# Machine-learning estimates for possibly hypothetical materials (not simulated directly)

With ML-r²SCAN+rVV10, we obtain for non-crystalline Lu-Ge-Sn-Zn-O (cation ratio Lu:Ge:Sn:Zn = 32:30:26:12) (remark: a learned potential made the glass) a modulus of elasticity of 103 GPa.

With ML-r2SCAN, we obtain for C11H16N4O2S (space group P-1) an effective mass of holes of 9.9 m0.